Estimates from a network trained on simulations for possibly hypothetical materials (not first-principles results):

ML-r2SCAN+rVV10 with HSE06 band edges predicts that the wurtz-stannite Cu<sub>2</sub>HgSiSe<sub>4</sub>(110)/cubic AlAs(110) heterojunction has a valence-band offset (Cu<sub>2</sub>HgSiSe<sub>4</sub> minus AlAs) of 0.06 eV. ML-r2SCAN+rVV10 with HSE06 band edges predicts that I4/mcm AgAuF4(112) on Pnma Ca2GeO4(101) has a valence-band offset (AgAuF<sub>4</sub> minus Ca<sub>2</sub>GeO<sub>4</sub>) of -0.14 eV. ML-r2SCAN+rVV10 with HSE06 band edges gives the tetragonal Sm<sub>2</sub>O<sub>2</sub>Te(101)/hexagonal SrCuAs(10-12) heterojunction, coincidence cell 3 (remark: 4f levels left out) a valence-band offset (Sm<sub>2</sub>O<sub>2</sub>Te minus SrCuAs) of -1.56 eV. ML-r2SCAN+rVV10 with HSE06 band edges gives the monoclinic MnPS<sub>3</sub>(001)/orthorhombic Ca<sub>2</sub>Ge(001) heterojunction a valence-band offset (MnPS<sub>3</sub> minus Ca<sub>2</sub>Ge) of -2.23 eV. ML-r2SCAN+rVV10 with HSE06 band edges predicts that the rhombohedral RbNdO<sub>2</sub>(0001)/orthorhombic BiVO<sub>4</sub>(010) heterojunction (remark: 4f levels left out) has a valence-band offset (RbNdO<sub>2</sub> minus BiVO<sub>4</sub>) of 2.67 eV. ML-r2SCAN+rVV10 with HSE06 band edges gives the antifluorite Na<sub>2</sub>O(111)/orthorhombic KNbO<sub>3</sub>(010) heterojunction, coincidence cell 2 a valence-band offset (Na<sub>2</sub>O minus KNbO<sub>3</sub>) of 2.42 eV. ML-r2SCAN+rVV10 with HSE06 band edges predicts that the trigonal BeF<sub>2</sub>(10-10)/rhombohedral KPrO<sub>2</sub>(0001) heterojunction (remark: 4f levels left out) has a valence-band offset (BeF<sub>2</sub> minus KPrO<sub>2</sub>) of -7.25 eV. ML-r2SCAN+rVV10 with HSE06 band edges predicts that the hexagonal BN(0001)/hexagonal YCuO<sub>2</sub>(10-10) heterojunction has a valence-band offset (BN minus YCuO<sub>2</sub>) of -0.98 eV. ML-r2SCAN+rVV10 with HSE06 band edges gives the tetragonal SnF<sub>4</sub>(001)/orthorhombic LaYO<sub>3</sub>(100) heterojunction, coincidence cell 2 a valence-band offset (SnF<sub>4</sub> minus LaYO<sub>3</sub>) of -3.85 eV. ML-r2SCAN+rVV10 with HSE06 band edges predicts that the orthorhombic InS(100)/cubic Ge(100) heterojunction, coincidence cell 2 has a valence-band offset (InS minus Ge) of -1.88 eV. ML-r2SCAN+rVV10 with HSE06 band edges gives the hexagonal ZnO(11-20)/rhombohedral Bi<sub>2</sub>Te<sub>3</sub>(0001) heterojunction a valence-band offset (ZnO minus Bi<sub>2</sub>Te<sub>3</sub>) of -0.97 eV. ML-r2SCAN+rVV10 with HSE06 band edges gives P-3m1 Nd2O2S(01-11) on P-4m2 AlInP2(100) [zincblende (110)] (remark: 4f levels left out) a valence-band offset (Nd<sub>2</sub>O<sub>2</sub>S minus AlInP<sub>2</sub>) of -1.41 eV. ML-r2SCAN+rVV10 with HSE06 band edges predicts that the hexagonal Al<sub>5</sub>C<sub>3</sub>N(0001)/4H SiC(10-10) heterojunction has a valence-band offset (Al<sub>5</sub>C<sub>3</sub>N minus SiC) of 0.06 eV. ML-r2SCAN+rVV10 with HSE06 band edges predicts that Fm-3m LiBr(100) on P21/m TiS3(10-1), fit 2 has a valence-band offset (LiBr minus TiS<sub>3</sub>) of -1.47 eV. ML-r2SCAN+rVV10 with HSE06 band edges predicts that the cubic GaP(110)/cubic C(111) heterojunction, coincidence cell 4 has a valence-band offset (GaP minus C) of 0.08 eV. ML-r2SCAN+rVV10 with HSE06 band edges gives the cubic LaP(100)/cubic CdS(100) heterojunction a valence-band offset (LaP minus CdS) of 1.34 eV.